Compound; Symmetry; Method; Estimated Eg [eV]
ordered In1.2Ga0.8Te3; P1, No. 1; ML-r2SCAN+rVV10; 1.11